# A fitted model's guesses for known or invented materials (not first-principles results)

We ran ML-r²SCAN on glassy Mo$_{49}$Si$_{26}$Zr$_{25}$ (remark: a learned potential made the glass) and found that its formation energy per atom is -0.2 eV/atom.
We ran ML-r²SCAN on glassy Mo$_{68}$Cu$_{18}$Al$_{14}$ (remark: a learned potential made the glass) and found that its formation energy per atom is 0.2 eV/atom.
We ran ML-r2SCAN+rVV10 on Si$_{0.85}$Al$_{0.15}$O$_{0.9}$N$_{0.68}$ glass (remark: a learned potential made the glass) and found that its formation energy per atom is -2.1 eV/atom.
We ran ML-r²SCAN on Zr$_{51}$N$_{49}$ glass (remark: a learned potential made the glass) and found that its formation energy per atom is -1.6 eV/atom.
When HfO$_2$-B$_2$O$_3$ glass (30.7 mol% B$_2$O$_3$, balance HfO$_2$) is calculated with ML-r2SCAN+rVV10 (remark: a learned potential made the glass), the formation energy per atom is -3.2 eV/atom.
We ran ML-r2SCAN+rVV10 on Te$_{71}$Ge$_{24}$S$_5$ glass (remark: a learned potential made the glass) and found that its formation energy per atom is 0.1 eV/atom.
We ran ML-r2SCAN+rVV10 on amorphous Hf40Sc32Al28 oxide (remark: a learned potential made the glass) and found that its formation energy per atom is -3.6 eV/atom.
When amorphous Sn48In33C19 oxide is calculated with ML-r2SCAN+rVV10 (remark: a learned potential made the glass), the formation energy per atom is -1.8 eV/atom.
We ran ML-r2SCAN+rVV10 on SiO$_2$-Bi$_2$O$_3$-GeO$_2$ glass (15.6 mol% GeO$_2$ and 11.1 mol% Bi$_2$O$_3$, balance SiO$_2$) (remark: a learned potential made the glass) and found that its formation energy per atom is -2.5 eV/atom.
When amorphous Si53C15H28O4 at 2.374 g/cm³ is calculated with ML-r2SCAN+rVV10 (remark: a learned potential made the glass), the formation energy per atom is 0.0 eV/atom.
When Ta$_2$O$_5$-Nb$_2$O$_5$-SiO$_2$ glass (24.6 mol% SiO$_2$ and 13.2 mol% Nb$_2$O$_5$, balance Ta$_2$O$_5$) is calculated with ML-r2SCAN+rVV10 (remark: a learned potential made the glass), the formation energy per atom is -3.0 eV/atom.
We ran ML-r2SCAN+rVV10 on P$_2$O$_5$-Ta$_2$O$_5$-Y$_2$O$_3$ glass (27 mol% Ta$_2$O$_5$ and 5 mol% Y$_2$O$_3$, balance P$_2$O$_5$) (remark: a learned potential made the glass) and found that its formation energy per atom is -2.6 eV/atom.